ML-DFT-r2SCAN gives orthorhombic Fe3 Ni1 P3 in Pnma a Young's modulus of 247 GPa.
ML-r2SCAN+rVV10 and r2SCAN predicts that C5H8LiPO4 in P1 has a size of hydrostatic d of 3.92 pC/N.
ML-r2SCAN+rVV10 predicts that tetragonal Br12 Cs10 I4 Mg3 in P42/nmc has a distance to the next valence band of 0.001 eV.
ML-r2SCAN+rVV10 gives NpReS3Cl in P-1 a volume of 21.6 Å³ per atom.